{"formula": "Hf2ZrRh9", "sg": "P4/mmm", "xc": "ML-r2SCAN", "R(650 nm) [%]": 65.6}